| Formula | Theory | Remark | Density [g/cm³] |
|---|---|---|---|
| amorphous Cu62Zr19Ni12Ga7 | ML-r²SCAN | a learned potential made the glass | 8.27 |
| amorphous As7Se44Te49 | ML-r2SCAN+rVV10 | a learned potential made the glass | 5.14 |
| amorphous 31.3Al2O3-17.9B2O3-25.4CaO-25.4SiO2 (mol%) | ML-r2SCAN+rVV10 | a learned potential made the glass | 2.63 |
| amorphous Zr60Ni34Mo6 | ML-r²SCAN | a learned potential made the glass | 7.35 |
| amorphous 46PbO-36TeO2-18BaO (mol%) | ML-r2SCAN+rVV10 | a learned potential made the glass | 6.70 |
| amorphous 55.5SiO2-15.6La2O3-17.3ZrO2-11.6SrO (mol%) | ML-r2SCAN+rVV10 | a learned potential made the glass | 4.29 |
| amorphous Hf79Ba17Ca4 oxide | ML-r2SCAN+rVV10 | a learned potential made the glass | 8.31 |
| amorphous 68.9ZnO-11.1Nb2O5-20WO3 (mol%) | ML-r2SCAN+rVV10 | a learned potential made the glass | 5.63 |
| amorphous Al41B29Si22La8 oxide | ML-r2SCAN+rVV10 | a learned potential made the glass | 2.90 |
| amorphous 60In2O3-40ZnO (mol%) | ML-r2SCAN+rVV10 | a learned potential made the glass | 6.66 |
| amorphous Si61P25Ca14 oxide | ML-r2SCAN+rVV10 | a learned potential made the glass | 2.42 |
| amorphous In26Mg24S50 | ML-r2SCAN+rVV10 | a learned potential made the glass | 4.03 |
| amorphous 53.1WO3-23.5La2O3-23.5SiO2 (mol%) | ML-r2SCAN+rVV10 | a learned potential made the glass | 5.70 |
| amorphous 78.5Ta2O5-8.4Al2O3-13.1TiO2 (mol%) | ML-r2SCAN+rVV10 | a learned potential made the glass | 7.01 |
| amorphous Si88Ga12 oxide | ML-r2SCAN+rVV10 | a learned potential made the glass | 2.42 |
| amorphous 62.6In2O3-37.4WO3 (mol%) | ML-r2SCAN+rVV10 | a learned potential made the glass | 6.96 |
| amorphous As41Sb8Ge9Te42 | ML-r2SCAN+rVV10 | a learned potential made the glass | 5.35 |
| amorphous Fe45Hf35B14Si6 | ML-r²SCAN | a learned potential made the glass | 10.70 |
| amorphous Si88B12 | ML-r²SCAN | a learned potential made the glass | 3.83 |
| amorphous Mo82Na12N6 | ML-r²SCAN | a learned potential made the glass | 8.41 |
| amorphous Zn0.57B0.33Ti0.1O0.673N0.395 | ML-r2SCAN+rVV10 | a learned potential made the glass | 4.25 |
| amorphous 37B2O3-56.2SiO2-6.8ZnO (mol%) | ML-r2SCAN+rVV10 | a learned potential made the glass | 2.12 |
| amorphous Si0.7La0.11B0.1P0.09O0.463N0.984 | ML-r2SCAN+rVV10 | a learned potential made the glass | 3.34 |
| amorphous Zr67Mo21C7Cr5 | ML-r²SCAN | a learned potential made the glass | 7.05 |